{"formula": "amorphous Zr73Ta17B10 oxide", "xc": "ML-r2SCAN+rVV10", "remark": "a learned potential made the glass", "ΔEf [eV/atom]": -3.45}
{"formula": "Rb4B9S9", "sg": "P-1, No. 2", "case": "Rb on the S site, at the chemical potential limit most favorable to the defect", "xc": "ML-r2SCAN+rVV10 with HSE06 band edges", "remark": "further charges may be stable", "E_form (EF at midgap) [eV]": 2.93}
{"formula": "amorphous Ge25Sb21Si5Te37S12", "xc": "ML-r2SCAN+D3", "remark": "a learned potential made the glass", "formation energy E_f [eV/atom]": -0.01}
{"formula": "Mn6GaN", "sg": "R-3", "xc": "ML-DFT (r2SCAN)", "formation energy from the elements [eV/atom]": -0.25}
{"formula": "ordered Ba1.5Sr0.5ZnTeO6", "sg": "R3m, No. 160", "xc": "ML-DFT (r2SCAN)", "εs": 20.3}
{"formula": "Sr4PoPbO8", "sg": "P4/mbm, No. 127", "xc": "ML-r2SCAN, quasi-harmonic to first order", "r2SCAN-calculated average linear thermal expansivity at T = 300 K [×10⁻⁶ K⁻¹]": 12.2}
{"formula": "C22H16Cl2N6O4", "sg": "P-1", "case": "(021) surface, from the bulk band edges", "xc": "ML-hybrid DFT (HSE06)", "ionization potential (IP) [eV]": 6.20}
{"formula": "SrCN2", "sg": "I-42m, No. 121", "xc": "ML-DFT (r2SCAN)", "formation energy from the elements [eV/atom]": -0.92}
{"formula": "P3121 GeO2(10-11) on Amm2 BaTiO3(100), fit 4", "xc": "ML-r2SCAN+rVV10 with HSE06 band edges", "VBM of the film relative to the substrate [eV]": -1.31}
{"formula": "La2I3Br2", "sg": "P2_1/m, No. 11", "xc": "ML-DFT (r2SCAN)", "effective hole mass [mₑ]": 5.5}
{"formula": "interface of In0.75Al0.25As0.3125P0.125Sb0.5625 with CdMgTe (Cd content 31.25%) on CdTe(110)", "xc": "ML-HSE06 with spin–orbit coupling", "remark": "this method failed a lab check", "VBM of the first layer relative to the second layer [eV]": 1.00}
{"formula": "Ho3Hf2Zr2Tl5", "sg": "P4/mmm, No. 123", "xc": "ML-DFT (r2SCAN)", "remark": "4f levels left out", "predicted bandgap energy [eV]": 0.00}
{"formula": "SbOBr3", "sg": "C2, No. 5", "xc": "ML-r2SCAN and r2SCAN+rVV10", "electronic contribution to the dielectric constant": 4.11}
{"formula": "amorphous In10Sn5Se85", "xc": "ML-r2SCAN+rVV10", "remark": "a learned potential made the glass", "density (d) [g/cm^3]": 4.70}
{"formula": "Ni2Pd3Te5Se5", "sg": "Cm, No. 8", "xc": "ML-hybrid DFT (HSE06)", "predicted bandgap energy [eV]": 0.00}
{"formula": "monolayer SnSe2 on Ru(11-20)", "xc": "ML-r2SCAN+rVV10", "unrelaxed W_sep [J m-2]": 6.39}
{"formula": "amorphous La58B24Ba18 oxide", "xc": "ML-r2SCAN+rVV10", "remark": "a learned potential made the glass", "density (d) [g/cm^3]": 5.53}
{"formula": "amorphous Al0.77Hf0.23O1.115N0.333", "xc": "ML-r2SCAN+rVV10", "remark": "a learned potential made the glass", "Young's modulus E [GPa]": 170}
{"formula": "AgSeAs2", "sg": "I-42d, No. 122", "xc": "ML-DFT (r2SCAN)", "predicted bandgap energy [eV]": 0.00}
{"formula": "fcc Ga", "case": "dilute Cu solute", "xc": "ML-DFT (r2SCAN)", "solution energy relative to the elemental solute [eV]": 0.13}
{"formula": "I4/mcm W2B(001) on R-3m Bi2Te2Se(0001)", "xc": "ML-r2SCAN+rVV10 with HSE06 band edges", "remark": "this method failed a lab check", "Ec − EF at the interface [eV]": -0.72}
{"formula": "interface of In0.125Al0.1875Ga0.6875As with MgSTe (Te content 56.25%) on InP(001)", "xc": "ML-HSE06 with spin–orbit coupling", "remark": "this method failed a lab check", "VBM of the first layer relative to the second layer [eV]": 0.81}
{"formula": "HoAs (100) contact on FeBO3 (0001)", "xc": "ML-r2SCAN+rVV10 with HSE06 band edges", "remark": "this method failed a lab check; 4f levels left out", "Ec − EF at the interface [eV]": 0.96}
{"formula": "ZrMnSi2", "sg": "Immm", "case": "neutral Zr vacancy, Zr-rich", "xc": "ML-DFT (r2SCAN)", "defect formation energy [eV]": 4.01}
{"formula": "NH4In4Br5", "sg": "Cmm2", "case": "(010) surface, from the bulk band edges", "xc": "ML-r2SCAN+rVV10", "ionization potential (IP) [eV]": 5.48}
{"formula": "RbLi2I3", "sg": "Cmcm", "xc": "ML-DFT (r2SCAN)", "formation energy from the elements [eV/atom]": -1.49}
{"formula": "MgPd2In", "sg": "Fm-3m", "case": "(110) surface", "xc": "ML-DFT (r2SCAN)", "ΔE_ads(H2O) at the r²SCAN level [eV]": -0.56}
{"formula": "interface of In0.5Al0.1875Ga0.3125As with MgSSe (Se content 75%) on InP(001)", "xc": "ML-HSE06 with spin–orbit coupling", "remark": "this method failed a lab check", "VBM of the first layer relative to the second layer [eV]": 1.84}
{"formula": "ScHf2ZnIn", "sg": "I4mm, No. 107", "xc": "ML-DFT (r2SCAN)", "predicted bandgap energy [eV]": 0.00}
{"formula": "Cs4KCd3F12", "sg": "Im-3m, No. 229", "xc": "ML-DFT (r2SCAN)", "incompressibility [GPa]": 49.5}
{"formula": "β-ZrMo2O8(001) slab", "case": "from the bulk band edges", "xc": "ML-DFT (r2SCAN)", "ionization potential (IP) [eV]": 8.44}
{"formula": "YAg2Bi2Te(10-10) slab", "sg": "P6_3/mmc, No. 194", "xc": "ML-DFT (r2SCAN)", "work function Φ [eV]": 4.33}